These calculated values have been blurred a little, so none is exact

compound & symmetry & case & theory & remark & result \\
\hline
4H-SiC & P63mc & N on C's site next to S on C's site & approximate HSE & at or just beyond a band edge in HSE06 & acceptor level (-/0) below E$_c$ -0.06 eV \\
monoclinic ZrO2 & P21/c & Y on Zr's site next to Y on Zr's site & approximate HSE & - & complex binding energy (($\mathrm{Y_{Zr}}$-$\mathrm{Y_{Zr}}$)$^{2-}$ from $\mathrm{Y_{Zr}}^{-}$ + $\mathrm{Y_{Zr}}^{-}$, energy cost of separating the pair) 0.06 eV \\
rhombohedral lanthanum aluminum oxide & No. 167 & Si incorporated on the Al sublattice adjacent to the La vacancy ($\mathrm{Si_{Al}}$–$\mathrm{V_{La}}$) & approximate HSE & at or just beyond a band edge in HSE06 & transition level (4-/2-) above E$_v$ 5.3 eV \\
C & Fd-3m & As on C's site next to Sn on C's site & approximate HSE & As_C–Sn_C(+1) may not be converged & complex binding energy (($\mathrm{As_{C}}$-$\mathrm{Sn_{C}}$)$^{+}$ from $\mathrm{As_{C}}^{+}$ + $\mathrm{Sn_{C}}^{0}$, energy cost of separating the pair) -2.74 eV \\
monoclinic HfO2 & P21/c & Lu on Hf's site next to Sn on Hf's site & approximate HSE & - & complex binding energy (neutral pair from neutral constituents, energy cost of separating the pair) 0.19 eV \\
corundum (aluminium oxide) & - & Ca incorporated on the Al sublattice adjacent to Ca incorporated on the Al sublattice ($\mathrm{Ca_{Al}}$–$\mathrm{Ca_{Al}}$) & approximate HSE & the host may rearrange around Ca_Al–Ca_Al(+1) & donor level (0/+) above E$_v$ 1.07 eV \\
diamond cubic silicon & No. 227 & substitutional Ge dopant adjacent to a substitutional Zn dopant ($\mathrm{Ge_{Si}}$–$\mathrm{Zn_{Si}}$) & approximate HSE & - & acceptor level (-/0) below E$_c$ 0.85 eV \\
ZrSiO4 & I41/amd & N on O's site next to N on O's site & approximate HSE & - & transition level (2-/0) below E$_c$ 2.53 eV \\
hexagonal lanthanum(III) oxide & No. 164 & Ge incorporated on the La sublattice ($\mathrm{Ge_{La}}$) & approximate HSE & - & transition level (3-/-) above E$_v$ 4.46 eV \\
wurtzite gallium(III) nitride & - & Ge incorporated on the Ga sublattice adjacent to Zn incorporated on the Ga sublattice ($\mathrm{Ge_{Ga}}$–$\mathrm{Zn_{Ga}}$) & approximate HSE & - & complex binding energy (neutral pair from neutral constituents, energy cost of separating the pair) 2.94 eV \\
wurtzite ZnO & P63mc & Cu on Zn's site next to a vacancy of O & approximate HSE & - & complex binding energy (Fermi level at the valence band maximum, energy cost of separating the pair) 0.12 eV \\
monoclinic gallia (Ga$_2$O$_3$) & No. 12 & Co interstitial migration, β-phase, singly positive, unpaired electrons: 2 & approximate HSE & - & E$_{mig}$ along [0 1 0] 0.19 eV \\
zircon-type hafnium orthosilicate & - & Ti incorporated on the Hf sublattice adjacent to Y incorporated on the Hf sublattice ($\mathrm{Ti_{Hf}}$–$\mathrm{Y_{Hf}}$) & approximate HSE & - & double acceptor level (2-/-) above E$_v$ 3.59 eV \\
2H-tungsten diselenide & - & O incorporated on the Se sublattice adjacent to P incorporated on the Se sublattice ($\mathrm{O_{Se}}$–$\mathrm{P_{Se}}$) & approximate HSE & - & complex binding energy (neutral pair from neutral constituents, energy cost of separating the pair) 0.29 eV \\
monoclinic ordered Hf$_{0.5}$Zr$_{0.5}$O$_2$ & No. 7 & Ta incorporated on the Hf sublattice adjacent to Y incorporated on the Hf sublattice ($\mathrm{Ta_{Hf}}$–$\mathrm{Y_{Hf}}$), atomically ordered alloy & approximate HSE & some electrons of Ta_Hf–Y_Hf(-5) may be the host's own; Ta_Hf–Y_Hf(-5) may not be converged; some electrons of Ta_Hf(-4) may be the host's own & complex binding energy (($\mathrm{Ta_{Hf}}$-$\mathrm{Y_{Hf}}$)$^{5-}$ from $\mathrm{Ta_{Hf}}^{4-}$ + $\mathrm{Y_{Hf}}^{-}$, energy cost of separating the pair) -0.4 eV \\
cubic yttrium(III) oxide & No. 206 & F incorporated on the O sublattice adjacent to the Y vacancy ($\mathrm{F_{O}}$–$\mathrm{V_{Y}}$) & approximate HSE & the host may rearrange around F_O–v_Y(+1) & transition level (2-/+) above E$_v$ 1.66 eV \\
tetragonal titania (TiO$_2$) & No. 141 & He interstitial migration, anatase, net charge 0 & approximate HSE & - & ΔE$_m$ for 3D migration 0.49 eV \\
zinc-blende Si$_{0.5}$Ge$_{0.5}$ & - & P incorporated on the Ge sublattice adjacent to Sb incorporated on the Si sublattice ($\mathrm{P_{Ge}}$–$\mathrm{Sb_{Si}}$), atomically ordered alloy & approximate HSE & - & complex binding energy (($\mathrm{P_{Ge}}$-$\mathrm{Sb_{Si}}$)$^{+}$ from $\mathrm{P_{Ge}}^{+}$ + $\mathrm{Sb_{Si}}^{+}$ + e⁻, energy cost of separating the pair) -0.3 eV \\
c-boron nitride & - & S incorporated on the N sublattice adjacent to Si incorporated on the B sublattice ($\mathrm{S_{N}}$–$\mathrm{Si_{B}}$) & approximate HSE & - & complex binding energy (($\mathrm{S_{N}}$-$\mathrm{Si_{B}}$)$^{2+}$ from $\mathrm{S_{N}}^{+}$ + $\mathrm{Si_{B}}^{+}$, energy cost of separating the pair) -1.96 eV \\
zinc-blende gallium(III) arsenide & No. 216 & Ga-on-As antisite ($\mathrm{Ga_{As}}$) & approximate HSE & - & acceptor ionization energy (-/0) 0.12 eV \\
cubic metallic rhodium (Rh) & No. 225 & $\mathrm{V_{Rh}}$-mediated $\mathrm{Cr_{Rh}}$ diffusion, fcc & approximate r²SCAN & - & ΔE$_m$ for 3D migration 2.03 eV \\
monoclinic IGZO (InGaZnO$_4$) & No. 10 & Hf incorporated on the In sublattice adjacent to Si incorporated on the Ga sublattice ($\mathrm{Hf_{In}}$–$\mathrm{Si_{Ga}}$), atomically ordered alloy & approximate HSE & - & complex binding energy (Fermi level at the conduction band minimum, energy cost of separating the pair) 0.03 eV \\
cubic magnesia (MgO) & No. 225 & As interstitial migration, rock-salt, triply positive & approximate HSE & - & ΔE$_m$ for 3D migration 2.34 eV \\
alpha-quartz silicon dioxide & No. 154 & C incorporated on the Si sublattice adjacent to the O self-interstitial ($\mathrm{C_{Si}}$–$\mathrm{O_{i}}$) & approximate HSE & - & complex binding energy (($\mathrm{C_{Si}}$-$\mathrm{O_{i}}$)$^{+}$ from $\mathrm{C_{Si}}^{0}$ + $\mathrm{O_{i}}^{+}$, energy cost of separating the pair) 1.68 eV \\
diamond-cubic germanium & - & substitutional Bi dopant adjacent to a substitutional N dopant ($\mathrm{Bi_{Ge}}$–$\mathrm{N_{Ge}}$) & approximate HSE & - & complex binding energy (Fermi level at the conduction band minimum, energy cost of separating the pair) 1.43 eV \\
cubic BAs & F-43m & C on As's site next to a vacancy of B & approximate HSE & - & complex binding energy (($\mathrm{C_{As}}$-$\mathrm{V_{B}}$)$^{2-}$ from $\mathrm{C_{As}}^{-}$ + $\mathrm{V_{B}}^{-}$, energy cost of separating the pair) 0.31 eV \\
orthorhombic yttrium trifluoride (YF$_3$) & No. 62 & K interstitial migration, orthorhombic, singly positive & approximate r²SCAN & - & E$_{mig}$ along [0 1 0] 0.34 eV \\
ceria (cerium(IV) oxide) & No. 225 & Sc incorporated on the Ce sublattice adjacent to the O vacancy ($\mathrm{Sc_{Ce}}$–$\mathrm{V_{O}}$) & approximate HSE & - & double donor level (+/2+) above E$_v$ 0.8 eV \\
zinc-blende ZnSe & - & Al incorporated on the Zn sublattice adjacent to N incorporated on the Se sublattice ($\mathrm{Al_{Zn}}$–$\mathrm{N_{Se}}$) & approximate HSE & - & complex binding energy (neutral pair from neutral constituents, energy cost of separating the pair) 3.53 eV \\
ZB indium(III) phosphide & - & P-on-In antisite adjacent to a P-on-In antisite ($\mathrm{P_{In}}$–$\mathrm{P_{In}}$) & approximate HSE & - & complex binding energy (($\mathrm{P_{In}}$-$\mathrm{P_{In}}$)$^{0}$ from $\mathrm{P_{In}}^{0}$ + $\mathrm{P_{In}}^{0}$, energy cost of separating the pair) 1.5 eV \\
cubic cobalt disilicide (CoSi$_2$) & No. 225 & H interstitial migration, fluorite-type & approximate r²SCAN & - & ΔE$_m$ for 3D migration 0.21 eV \\
wurtzite aluminum nitride & - & Sc incorporated on the Al sublattice adjacent to Y incorporated on the Al sublattice ($\mathrm{Sc_{Al}}$–$\mathrm{Y_{Al}}$) & approximate HSE & - & complex binding energy (($\mathrm{Sc_{Al}}$-$\mathrm{Y_{Al}}$)$^{+}$ from $\mathrm{Sc_{Al}}^{0}$ + $\mathrm{Y_{Al}}^{+}$, energy cost of separating the pair) -0.49 eV \\